Output of a DFT surrogate for possibly hypothetical materials (not calculations):

With ML-r2SCAN, we obtain for Ta2GeB2TeMoO16 in P1 a modulus of rigidity (G) of 69 GPa.

With ML-r2SCAN, we obtain for K4IrO5 in I4 a modulus of rigidity (G) of 19.1 GPa.

With ML-r2SCAN, we obtain for Zr5O3 in C2/m a modulus of rigidity (G) of 91 GPa.

With ML-r2SCAN, we obtain for Pd2CuAl in Pmma a modulus of rigidity (G) of 63 GPa.

Calculations on K3Pb2US6 in C2/m with ML-r2SCAN+rVV10 yield a modulus of rigidity (G) of 21.3 GPa.

Calculations on Y3GaAl3Si2 in P-62m with ML-r2SCAN yield a modulus of rigidity (G) of 53 GPa.

With ML-r2SCAN, we obtain for Ni5Hg3 in Pmma a modulus of rigidity (G) of 36.5 GPa.

With ML-r2SCAN, we obtain for CaTi3Sb2Mo6Pd6 in P-3m1 a modulus of rigidity (G) of 52 GPa.

With ML-r2SCAN, we obtain for Sc2Ag9Au in P4/mmm a modulus of rigidity (G) of 29.8 GPa.

Calculations on Ni27ZnBi26 in Pm-3m with ML-r2SCAN yield a modulus of rigidity (G) of 29.5 GPa.

With ML-r2SCAN, we obtain for NaKAl2Se4 in I-4 a modulus of rigidity (G) of 11.5 GPa.

With ML-r2SCAN+rVV10, we obtain for Ba6Ca2Ag19Sn3 in P1 a modulus of rigidity (G) of 16.7 GPa.